Surrogate-model predictions

Formula & Method & Remark & Work of separation [J/m²] \\
\hline
ZrTe$_3$(001) grown on TaSe$_3$(001) & surrogate r²SCAN+rVV10 & - & 0.28 \\
Al(100) grown on PtIn$_2$(111) & surrogate r²SCAN+rVV10 & - & 1.45 \\
TiSi$_2$(010) (Cmcm) grown on Bi(01$\bar{1}$2) & surrogate r²SCAN+rVV10 & - & 1.71 \\
SrMg(110) grown on RuIn$_3$(101) & surrogate r²SCAN+rVV10 & this method failed a lab check: work of separation & 1.74 \\
Ba$_3$SnO(110) grown on LaCuO$_3$(11$\bar{2}$0) & surrogate r²SCAN+rVV10 & - & 1.96 \\
TaP(103) grown on Zr$_5$Al$_3$C(10$\bar{1}$1) & surrogate r²SCAN+rVV10 & - & 3.19 \\
Ir$_2$Si(001) grown on TiAl(110) & surrogate r²SCAN+rVV10 & - & 4.5 \\
Pm-3m ZrRh3(100) on P42/m PdS(001) & surrogate r²SCAN+rVV10 & this method failed a lab check: work of separation & 3.25 \\